1. Cu2CaSiSe4 [Pmn21], (210) surface: an ML model of the study of adsorption in HSE06 (starting from r²SCAN+rVV10's structures) adsorption energy of CO by HSE06 -0.5 eV
2. L21 Co2FeSi(110) surface: ML-RPBE adsorption energy of S by RPBE -1.9 eV